Surrogate-model predictions for real and hypothetical materials (not calculations)

Sr8Zn4In9Ag12Sn3 in P2/m
functional: ML-DFT (r2SCAN)
estimated band gap: 0.00 eV

ZrCoBe in Pnma
functional: ML-DFT (r2SCAN)
estimated band gap: 0.00 eV

Ti2NbMn9 in R-3m
functional: ML-DFT (r2SCAN)
estimated band gap: 0.00 eV

Cs2Ba4NiZn4Si29 in I-4
functional: ML-DFT (r2SCAN)
estimated band gap: 0.00 eV

ordered Rb0.875Li0.125NpF6 in P1
functional: ML-DFT (r2SCAN)
estimated band gap: 0.93 eV

ordered LaMg1.5Zn0.5Ni in Cm
functional: ML-DFT (r2SCAN)
estimated band gap: 0.00 eV

Ba12Mg10Sc2In7 in P4/mbm
functional: ML-DFT (r2SCAN)
estimated band gap: 0.00 eV

Ca2ScHfP4 in P4_2/mmc
functional: ML-DFT (r2SCAN)
estimated band gap: 0.00 eV

Zr3Nb3Cu7 in Pbcn
functional: ML-DFT (r2SCAN)
estimated band gap: 0.00 eV

Zr6H10CuN8O6 in P-1
functional: ML-r2SCAN+rVV10
estimated band gap: 1.48 eV

Rh4IrPt3 in C2/m
functional: ML-DFT (r2SCAN)
estimated band gap: 0.00 eV

CsKBa5Nb8O26 in P4/mmm
functional: ML-DFT (r2SCAN)
estimated band gap: 1.74 eV